Estimates, from a fitted model

Columns: ML-estimated highest optical phonon frequency [THz]; ML-estimated enthalpy of formation [eV atom⁻¹]; ML-estimated melting point [K]
Y0.75Lu2.25S4, 10.1 -2.29 1933
Cl6GdRb3, 7.51 -2.41 1025
Cu2ScSbO6, 22.9 -1.91 1776
GdGeN, 18.1 -1.14 1697
O6Sn2W, 25.9 -1.91 1325
monoclinic Cl6DyLi3 (space group P2_1/c, #14), 9.73 -2.31 827
BiCr3(BO3)4, 39.7 -2.37 1682
CNNi, 56.4 0.26 1135
Br2MgO6, 26.9 -0.62 599
orthorhombic K2PdSe2 (space group Immm, #71), 7.13 -1.01 1031
C6CeK4Pd2, 60.1 -0.09 1137
Ca2CoMoO6, 23.5 -2.52 1782
LiNb0.7Ta0.3O3, 26.5 -2.84 1553
Bi1.2Sb0.8Te3, 4.46 -0.14 860
AgBiSe6V2, 9.27 -0.53 1087
AsCl6Rb, 11.1 -1.05 441
C2Cs2Ni, 54.5 -0.01 1026
CoP0.8Ti0.2S3, 17.9 -0.57 1056
K2PdI6, 5.99 -0.83 625
Si0.0475Ge0.9025Se, 9.58 -0.28 815
Cu2O4Ti, 23.1 -1.87 1539
orthorhombic Gd2MgTe4 (space group Pnma, #62), 6.39 -1.44 1521
HfAuN2, 21.9 -0.82 2004
AlEuGeH, 28.5 -0.61 1122
ErEuO4, 20.3 -3.22 2125
Li2Fe(WO4)2, 26.7 -2.23 1334
trigonal AlO6ScTe (space group P-31c, #163), 23.5 -2.63 1825
EuO2, 15.7 -2.91 2088
CuNdOSb, 11.1 -1.77 1644
LuO4Sb, 23.4 -2.67 2040
BaCdLa2O5, 17.7 -3.03 2004
AlBiMnO6Pb, 22.5 -1.94 1362